Estimates, from a fitted model

For each compound: ML-estimated bulk modulus [gigapascals]; ML-estimated thermal conductivity [W/(m K)]
Zr(CrO4)2, 53 3.86
LaCrP3, 105 3.54
TlBr3, 12.7 0.433
Cu2Ge, 122 58
CsO3, 15.9 0.85
La4YAs12, 66 2.06
TmIn2, 66 19.7
Ru5Sn3, 181 5.4
Mn3N, 149 12.3
NbSO5, 37.1 4.99
RuN2, 339 74
Hf2Zr12P7, 140 9.6
B5Pt4, 246 21.2
Cs4HgBr6, 11.5 0.343
Co(IO3)3, 35.0 1.55
Cs2GaCo2, 13.8 3.53
Mn2AlSi, 129 12.7
Rb2La3Tl3Cr2O16, 66 1.24
Cr2.6128S0.2272O4, 209 6.8
SmFe2O4, 134 3.65
EuCoO3, 177 5.9
MnAlSi2, 143 11.4
RbCaCl3, 23.7 1.56
Sb7Ru3, 113 7.4
GeAsS, 24.1 3.38
tetragonal BaLa2Ge2 [P4/nmm, no. 129], 41.3 1.10
P2Pd3O8, 41.8 6.8
Pt5Rh3, 274 87
GdNb4 [P4/mbm], 119 16.0
Cs1.96Li0.04C2, 14.4 1.28
CGe, 198 536
AgTa3H6S2O14, 44.6 1.14